Estimates for ideal, clean interfaces

Task: estimate the ML-predicted r2SCAN+rVV10 result for bcc Na(100) grown on hexagonal ZrNi$_3$(10-10).
Answer: work of separation (WoS) 1.4 J m⁻²

Task: estimate the ML-predicted r2SCAN+rVV10 result for pyrite-type PdAs$_2$(100) grown on orthorhombic NiSi(111).
Answer: work of separation (WoS) 2.2 J m⁻²

Q: What does ML-predicted r2SCAN+rVV10 give for P-6m2 WC(10-10) on P-3m1 TiSe2(0001)?
A: The work of separation (WoS) is 0.4 J m⁻².

Q: What does ML-predicted r2SCAN+rVV10 give for Fm-3m TiC(100) on Pm-3m AuZn(110)?
A: The work of separation (WoS) is 1.9 J m⁻².

Q: What does ML-predicted r2SCAN+rVV10 give for rock-salt LaBi(100) grown on orthorhombic TlF(100) (remark: this method failed a lab check: work of separation)?
A: The work of separation (WoS) is 0.3 J m⁻².

Q: What does ML-predicted r2SCAN+rVV10 give for 1T-PdTe$_2$(0001) grown on hexagonal Ta$_2$AlC(0001)?
A: The work of separation (WoS) is 2.8 J m⁻².

Task: estimate the ML-predicted r2SCAN+rVV10 result for tetragonal MnIr(101) grown on hexagonal SrAgP(10-10) (remark: this method failed a lab check: work of separation).
Answer: work of separation (WoS) 1.8 J m⁻²

Task: estimate the ML-predicted r2SCAN+rVV10 result for Nb(110) on SnO2-ended BaSnO3(001) (cubic perovskite structure) (remark: this method failed a lab check: a work of adhesion's change between two substrates).
Answer: interfacial cleavage energy 3.5 J m⁻²